Machine-learning estimates, not calculations

Within surrogate r²SCAN+rVV10, Ti₅Al₂C₃(0001) on top of LaNbO₄(110) (remark: this method failed a lab check: work of separation) is found to have a separation work of 1.63 J m⁻².
Er(0001) on top of Ta₂N(0001) was studied in surrogate r²SCAN+rVV10, where its separation work equals 4.16 J m⁻².
Within surrogate r²SCAN+rVV10, P42/mnm SnO2(100) on Pn-3m Ag2O(110) is found to have a separation work of 1.31 J m⁻².
AuZn(111) on top of Ge(110) was studied in surrogate r²SCAN+rVV10 (remark: this method failed a lab check: work of separation), where its separation work equals 1.9 J m⁻².